P-3m1 ZrS2(0001) on F-43m YNiBi(100) by ML-r2SCAN+rVV10 (remark: this method failed a lab check) -> work of separation 1.23 J/m²
amorphous germanium-silicon-selenium (21 at.% Ge, 4 at.% Si and 75 at.% Se) by ML-HSE (remark: a learned potential made the glass) -> estimated gap without tail states 2.42 eV
SrTiN<sub>2</sub> (R-3m, No. 166) by ML-r²SCAN -> electron effective mass 0.35 electron masses
Ta3Sb on AlGaAs2(110) by ML-r²SCAN -> interface energy 1.04 J/m²
amorphous Sb61Ti39 oxynitride with 39% N by ML-r²SCAN (remark: a learned potential made the glass) -> estimated gap with tail states 1.86 eV
Lu<sub>6</sub>YIn<sub>5</sub>O<sub>18</sub> (Cm, No. 8) by ML-r2SCAN+U -> bulk modulus 161 GPa
ZnInAlS<sub>4</sub>(110) slab (I-4, No. 82) by an ML model of the study of adsorption in HSE06+D4 (starting from r2SCAN+rVV10's structures) -> adsorption energy of H by HSE06+D4 0.41 eV
LaScO3/SrSnO3 on LSAT(001) by an ML model of a dielectric-dependent hybrid+SOC (remark: this method failed a lab check) -> hole barrier from the first layer into the second 0.88 eV
YHf<sub>3</sub>Ta<sub>2</sub>Ti<sub>8</sub>Os (P-6m2, No. 187) by ML-r²SCAN -> bulk modulus 120 GPa
amorphous Sr0.6Si0.4O1.02N0.25 on GaN by ML-r2SCAN with hybrid band edges (remark: a learned potential made the glass; this method failed a lab check) -> electron barrier 1.79 eV
NaSbO3/Sr0.5Pb0.5Sn0.5Ti0.5O3 on SrTiO3(001) by an ML model of a dielectric-dependent hybrid+SOC (remark: this method failed a lab check) -> electron barrier from the first layer into the second 2.08 eV
Ni<sub>2</sub>BaTe<sub>3</sub>(001) slab (P2<sub>1</sub>, No. 4) by ML-r²SCAN -> adsorption energy of O by r2SCAN 1.01 eV
a-HfO<sub>2</sub> covered by crystalline MoSc, with 2 O/nm² at the interface by ML-r²SCAN (remark: a learned potential made the glass; this method failed a lab check) -> effective work function 3.46 eV
Sr<sub>3</sub>ThCu<sub>2</sub>Se<sub>2</sub>O<sub>10</sub>(100) slab (P1, No. 1) by ML-r²SCAN -> surface energy 0.59 J/m²
SrV<sub>5</sub>Ga<sub>2</sub>(121) slab (Immm, No. 71) by ML-r²SCAN -> work function 3.62 eV
DyYSbAsO<sub>6</sub> (Pnn2, No. 34) by ML-r²SCAN -> electronic permittivity by r2SCAN 4.19